Surrogate-model predictions

| formula | theory | remark | result |
|---|---|---|---|
| LaPt<sub>2</sub>(111)/NbRh<sub>3</sub>(111) stack | estimated r²SCAN+rVV10 | - | work of separation per unit area 3.7 J/m^2 |
| I23 Bi12SiO20(100) on P4/nmm Ba2OTe(001) | estimated r²SCAN+rVV10 | - | work of separation per unit area 0.6 J/m^2 |
| osmium(0001)/Ba<sub>2</sub>ZnSb<sub>2</sub>(010) stack | estimated r²SCAN+rVV10 | this method failed a lab check: work of separation | work of separation per unit area 1.8 J/m^2 |
| tetrapalladium sulfide (110)/Hf<sub>3</sub>Si<sub>2</sub>(100) stack | estimated r²SCAN+rVV10 | - | work of separation per unit area 5.5 J/m^2 |
| PrCd(110)/YIr<sub>2</sub>(111) stack | estimated r²SCAN+rVV10 | - | work of separation per unit area 3 J/m^2 |
| calcium(111)/B-terminated vanadium diboride (0001) interface | estimated r²SCAN+rVV10 | this method has passed no lab check, and failed one on pairs that react | interface separation energy 3.3 J/m^2 |
| P63/mmc Os(10-11) on P63/mmc ZrNi3(10-10) | estimated r²SCAN+rVV10 | - | work of separation per unit area 5.4 J/m^2 |
| P-1 HfZrO4(001) [baddeleyite (001)] on Pnna GeAsSe(001) | estimated r²SCAN+rVV10 | - | work of separation per unit area 0.5 J/m^2 |
| R-3m Bi4Se3(0001) on P-3m1 ZrS2(0001) | estimated r²SCAN+rVV10 | this method failed a lab check: work of separation | work of separation per unit area 0.4 J/m^2 |
| Im-3m Na(110) on Fm-3m Mg2Ge(110) | estimated r²SCAN+rVV10 | this method failed a lab check: work of separation | work of separation per unit area 0.8 J/m^2 |
| rhombohedral molybdenum disulfide (0001)/tungsten diselenide (0001) stack | estimated r²SCAN+rVV10 | - | work of separation per unit area 0.4 J/m^2 |
| yttrium(0001)/Ta-terminated tungsten carbide-type tantalum nitride (10−12) interface | estimated r²SCAN+rVV10 | this method has passed no lab check, and failed one on pairs that react | interface separation energy 2.8 J/m^2 |
| titanium nitride (100)/lead selenide (110) stack | estimated r²SCAN+rVV10 | this method failed a lab check: work of separation | work of separation per unit area 0.9 J/m^2 |
| P-6m2 ZrTe(10-10) on Pm-3m Ti3InN(100) | estimated r²SCAN+rVV10 | - | work of separation per unit area 1.4 J/m^2 |
| P21/m ZrSe3(001) on R-3m Bi2Te2S(0001) | estimated r²SCAN+rVV10 | - | work of separation per unit area 0.3 J/m^2 |
| magnesium diboride (10-11)/nickel nitride (10-11) stack | estimated r²SCAN+rVV10 | - | work of separation per unit area 4.2 J/m^2 |
| rubidium oxide (110)/trigonal silica(01-11) stack | estimated r²SCAN+rVV10 | - | work of separation per unit area 1.8 J/m^2 |
| Sr<sub>2</sub>ZnN<sub>2</sub>(001)/calcium telluride (100) stack | estimated r²SCAN+rVV10 | - | work of separation per unit area 0.5 J/m^2 |
| barium hexafluoronickelate(IV) (10-10)/calcium sulfate (010) stack | estimated r²SCAN+rVV10 | - | work of separation per unit area 0.6 J/m^2 |
| P4/mmm MnIr(112) on P6/mmm YCu5(10-10) | estimated r²SCAN+rVV10 | - | work of separation per unit area 3.4 J/m^2 |
| La<sub>2</sub>Pd<sub>2</sub>O<sub>5</sub>(100)/calcium orthostannate (010) stack | estimated r²SCAN+rVV10 | - | work of separation per unit area 1.8 J/m^2 |
| Pbcn Mo2C(101) on Fm-3m Cs2PtCl6(111) | estimated r²SCAN+rVV10 | this method failed a lab check: work of separation | work of separation per unit area 1.5 J/m^2 |
| Fm-3m Ir(100) on C2/c Li3TaO4(001) | estimated r²SCAN+rVV10 | this method failed a lab check: work of separation | work of separation per unit area 1.4 J/m^2 |
| SrMg<sub>2</sub>Sb<sub>2</sub>(0001)/Sr<sub>4</sub>P<sub>2</sub>O(101) stack | estimated r²SCAN+rVV10 | - | work of separation per unit area 1.1 J/m^2 |